ML-r²SCAN+U gives ZnCrPO4 (Imma) a mean electron mass of 1.74 m_e.

ML-r²SCAN+rVV10 gives IrPdSb (P6_3/mmc) a shear modulus of 30.3 GPa.